HfZn2Co3Rh5 (Pm)
functional: ML-r2SCAN
predicted band gap: 0.0 eV

TlYFeS3 (P21/m)
functional: ML-r²SCAN+rVV10
predicted band gap: 0.6 eV

VMnAu2 (P4/mmm)
functional: ML-r2SCAN
predicted band gap: 0.0 eV

La2Ni2Pt3Al (Cm)
functional: ML-r2SCAN
predicted band gap: 0.0 eV

AlV12O15 (Cmmm)
functional: ML-r²SCAN+U+rVV10
predicted band gap: 0.6 eV

K4SnGeSe6 (P1)
functional: ML-r²SCAN+rVV10
predicted band gap: 2.1 eV

CsNaCaBr4 (C2/m)
functional: ML-r2SCAN
predicted band gap: 4.9 eV

La2GaN3 (P21/c)
functional: ML-r²SCAN+rVV10
predicted band gap: 2.1 eV